ML-r2SCAN+rVV10 and r2SCAN predicts that Sr$_{4}$As$_{2}$O in I4/mmm, #139 has a hole polaron effective mass of 1.4 m_e. ML-r2SCAN+rVV10 and r2SCAN predicts that rhombohedral Zn2ScAlSe5 in R3m, rhombohedral has a hole polaron effective mass of 1.1 m_e.